Estimates from a network trained on simulations (not first-principles results).

ML-DFT (r2SCAN) gives orthorhombic ScInNiPd$_{4}$Pt$_{4}$ (space group Pmmn) a spin polarisation at the Fermi level of -26 %.